Estimates for ideal, clean interfaces

compound; functional; remark; interfacial work of separation [J/m^2]
Nb2Se (100)/IrF3 (10-11) interface; surrogate r2SCAN+rVV10; this method failed a lab check: work of separation; 2.48
NiAl (110)/Ni2Si (001) interface; surrogate r2SCAN+rVV10; -; 3.25
P63/m Nb3Te4(10-10) on Im-3m Fe(110); surrogate r2SCAN+rVV10; -; 1.9
ThNi2 (0001)/Ir2P (111) interface; surrogate r2SCAN+rVV10; -; 5.27
Nb3Pt (110)/In4Te3 (010) interface; surrogate r2SCAN+rVV10; this method failed a lab check: work of separation; 1.73
Sb (01-15)/V (110) interface; surrogate r2SCAN+rVV10; -; 2.71
hexagonal MoS2 (0001)/MgRh2O4 (100) interface; surrogate r2SCAN+rVV10; -; 0.69
Nb (110)/MgAu (111) interface; surrogate r2SCAN+rVV10; -; 2.92
Sr3Sn2O7 (100)/NaErS2 (10-14) interface; surrogate r2SCAN+rVV10; -; 1.16
Ni (111)/Ag3Sn (100) interface; surrogate r2SCAN+rVV10; -; 2.74
R-3m RbLuSe2(0001) on I-42d CuInSe2(110); surrogate r2SCAN+rVV10; -; 0.28
Zr5Te4 (100)/Bi3Se4 (0001) interface; surrogate r2SCAN+rVV10; -; 0.92